Calculated results with some random noise added

formula & space group & case & functional & remark & result \\
\hline
baddeleyite-type HfO$_2$ & - & nearest-neighbor Al$_{\mathrm{Hf}}$–Li$_{\mathrm{i}}$ pair & approximate HSE & some electrons of Al_Hf–Li_i(-1) may be the host's own & (0/−) charge transition level above the VBM 6.18 eV \\
InGaZnO$_4$ & #10 & nearest-neighbor N$_{\mathrm{O}}$–Vac$_{\mathrm{Ga}}$ pair, an ordered alloy & approximate HSE & the host may rearrange around N_O–v_Ga(0) & (0/3−) charge transition level above the VBM 2.6 eV \\
4H-SiC & #186 & nearest-neighbor Ge$_{\mathrm{Si}}$–Ti$_{\mathrm{Si}}$ pair & approximate HSE & - & (0/−) charge transition level above the VBM 2.95 eV \\
HfZrO$_4$ & #7 & nearest-neighbor Vac$_{\mathrm{Zr}}$–H$_{\mathrm{i}}$ pair, an ordered alloy & approximate HSE & the host may rearrange around v_Zr–H_i(+1); the host may rearrange around v_Zr–H_i(0) & (+/0) charge transition level above the VBM 1.07 eV \\
β-Ga2O3 & C2/m & Al on Ga's site next to Zn on Ga's site & approximate HSE & - & (+/0) charge transition level above the VBM 0.63 eV \\
alpha-GaN & - & nearest-neighbor C$_{\mathrm{N}}$–Vac$_{\mathrm{Ga}}$ pair & approximate HSE & C_N–v_Ga(+2) can rearrange into a lower defect; C_N–v_Ga(0) can rearrange into a lower defect; C_N–v_Ga can rearrange into a lower defect & (2+/0) charge transition level above the VBM 1.55 eV \\
monoclinic ZrO$_2$ & #14 & nearest-neighbor Ga$_{\mathrm{Zr}}$–Ta$_{\mathrm{Zr}}$ pair & approximate HSE & some electrons of Ga_Zr–Ta_Zr(-3) may be the host's own & (−/3−) charge transition level above the VBM 5.16 eV \\
diamond-cubic Ge & - & nearest-neighbor N$_{\mathrm{Ge}}$–Si$_{\mathrm{Ge}}$ pair & approximate HSE & - & (+/0) charge transition level above the VBM 0.4 eV \\
zinc-blende SiGe & - & nearest-neighbor As$_{\mathrm{Si}}$–H$_{\mathrm{i}}$ pair, an ordered alloy & approximate HSE & As_Si–H_i(0) can rearrange into a lower defect; As_Si–H_i can rearrange into a lower defect & (2+/0) charge transition level above the VBM -0.22 eV \\
cubic Y$_2$O$_3$ & - & Vac$_{\mathrm{O}}$ defect & approximate HSE & - & (0/−) charge transition level above the VBM 5.2 eV \\
α-quartz SiO$_2$ & #154 & Ga$_{\mathrm{Si}}$ defect & approximate HSE & - & (+/0) charge transition level above the VBM -0.23 eV \\
2H-MoS2 & P63/mmc & Re on Mo's site & approximate HSE & the donor level of Re_Mo is probably too deep; at or just beyond a band edge in HSE06 & (0/−) charge transition level above the VBM 2.14 eV \\
BN & F-43m & C on N's site next to C on N's site & approximate HSE & - & (−/2−) charge transition level above the VBM 2.37 eV \\
sinoite (Si$_2$N$_2$O) & - & nearest-neighbor Al$_{\mathrm{Si}}$–N$_{\mathrm{O}}$ pair & approximate HSE & - & (−/2−) charge transition level above the VBM 3.85 eV \\
wurtzite AlN & #186 & nearest-neighbor Ca$_{\mathrm{Al}}$–Si$_{\mathrm{Al}}$ pair & approximate HSE & - & (+/0) charge transition level above the VBM 0.31 eV \\